Approximate values from a learned model for real and hypothetical materials (not simulated directly)

triclinic Ag3Cu3P2S8 (space group P1) | ML-r2SCAN | strongest infrared line's intensity: 897 km/mol